Machine-learning estimates, not calculations

{"compound": "polar orthorhombic hafnium(IV) oxide", "system": "Pd_i diffusion, neutral charge state", "method": "surrogate r2SCAN", "migration barrier [eV]": 1.18}
{"compound": "wurtzite aluminium nitride", "space_group": "P63mc", "system": "complex formed by a lithium interstitial and a magnesium-for-aluminum substitution", "method": "ML-HSE06", "complex binding energy ((Mg_Al-Li_i)^{×} from Mg_Al′ + Li_i^{•}, > 0 is attractive) [eV]": 0.81}
{"compound": "ZrO2", "space_group": "P21/c", "system": "Nb migration by the interstitial mechanism, monoclinic, charge +5", "method": "ML-HSE06", "migration barrier [eV]": 2.12}
{"compound": "ordered Hf0.5Zr0.5O2", "space_group": "Pc", "system": "complex formed by a fluorine interstitial and a vacant zirconium site, an ordered alloy", "method": "estimated HSE06", "remark": "shallow levels aren't counted", "charge-state transition level (0/−1) under the CBM [eV]": 4.51}
{"compound": "c-diindium trioxide", "system": "complex formed by a vacant indium site and a lutetium-for-indium substitution", "method": "ML-predicted HSE06", "remark": "shallow levels aren't counted", "charge-state transition level (+2/+1) referenced to the VBM [eV]": 0.55}